Output of a DFT surrogate for materials that may not exist (not first-principles results)

HfSe2 monolayer in contact with Ru(11-20)
functional: ML-r2SCAN+rVV10 with HSE06 band edges
remark: this method failed a lab check
barrier height ΦBn: 0.4 eV

WSe2 monolayer in contact with Au(111)
functional: ML-r2SCAN+rVV10 with HSE06 band edges
remark: this method failed a lab check
barrier height ΦBn: 0.9 eV

SnSe monolayer in contact with NiSi2(111)
functional: ML-r2SCAN+rVV10 with HSE06 band edges
remark: this method failed a lab check
barrier height ΦBn: 0.8 eV

monolayer BiOI on PdBi2
functional: ML-r2SCAN+rVV10 with HSE06 band edges
remark: this method failed a lab check
barrier height ΦBn: -0.5 eV

PdSe2 monolayer in contact with CoSi2(110)
functional: ML-r2SCAN+rVV10 with HSE06 band edges
remark: this method failed a lab check
barrier height ΦBn: 1.1 eV

Bi2Se3 monolayer in contact with Rh(111)
functional: ML-r2SCAN+rVV10 with HSE06 band edges
remark: this method failed a lab check
barrier height ΦBn: -0.7 eV

monolayer MoSSe (S side down) on Sb(01-12)
functional: ML-r2SCAN+rVV10 with HSE06 band edges
remark: this method failed a lab check
barrier height ΦBn: 0.2 eV

PtS2 monolayer in contact with Nb(100)
functional: ML-r2SCAN+rVV10 with HSE06 band edges
remark: this method failed a lab check
barrier height ΦBn: 2.0 eV

ZrNCl monolayer in contact with Os(0001)
functional: ML-r2SCAN+rVV10 with HSE06 band edges
remark: this method failed a lab check
barrier height ΦBn: 0.4 eV

WSSe monolayer (Se side down) in contact with Y(10-10)
functional: ML-r2SCAN+rVV10 with HSE06 band edges
remark: this method failed a lab check
barrier height ΦBn: 0.7 eV

phosphorene monolayer in contact with Ga(010)
functional: ML-r2SCAN+rVV10 with HSE06 band edges
remark: this method failed a lab check
barrier height ΦBn: 0.6 eV

BiOBr monolayer in contact with Tl(0001)
functional: ML-r2SCAN+rVV10 with HSE06 band edges
remark: this method failed a lab check
barrier height ΦBn: -0.5 eV

ZrS2 monolayer in contact with ZrTe2
functional: ML-r2SCAN+rVV10 with HSE06 band edges
remark: this method failed a lab check
barrier height ΦBn: 0.3 eV

monolayer phosphorene on Rh(111)
functional: ML-r2SCAN+rVV10 with HSE06 band edges
remark: this method failed a lab check
barrier height ΦBn: 0.5 eV

WS2 monolayer in contact with Sc(10-10)
functional: ML-r2SCAN+rVV10 with HSE06 band edges
remark: this method failed a lab check
barrier height ΦBn: 0.7 eV

WS2 monolayer in contact with Rh(100)
functional: ML-r2SCAN+rVV10 with HSE06 band edges
remark: this method failed a lab check
barrier height ΦBn: 1.0 eV

ZrSe3 monolayer in contact with Ru(11-20)
functional: ML-r2SCAN+rVV10 with HSE06 band edges
remark: this method failed a lab check
barrier height ΦBn: 0.2 eV

BiOCl monolayer in contact with 1T-TaSe2
functional: ML-r2SCAN+rVV10 with HSE06 band edges
remark: this method failed a lab check
barrier height ΦBn: 0.4 eV

GaS monolayer in contact with TiSe2
functional: ML-r2SCAN+rVV10 with HSE06 band edges
remark: this method failed a lab check
barrier height ΦBn: 1.9 eV

h-BN monolayer in contact with Sb(0001)
functional: ML-r2SCAN+rVV10 with HSE06 band edges
remark: this method failed a lab check
barrier height ΦBn: 3.1 eV

Bi2Te3 monolayer in contact with Td-MoTe2
functional: ML-r2SCAN+rVV10 with HSE06 band edges
remark: this method failed a lab check
barrier height ΦBn: -0.2 eV

monolayer MoTe2 on Au(111)
functional: ML-r2SCAN+rVV10 with HSE06 band edges
remark: this method failed a lab check
barrier height ΦBn: 0.6 eV

monolayer GaS on Pd(110)
functional: ML-r2SCAN+rVV10 with HSE06 band edges
remark: this method failed a lab check
barrier height ΦBn: 1.1 eV

BiOI monolayer in contact with Sb(0001)
functional: ML-r2SCAN+rVV10 with HSE06 band edges
remark: this method failed a lab check
barrier height ΦBn: -0.3 eV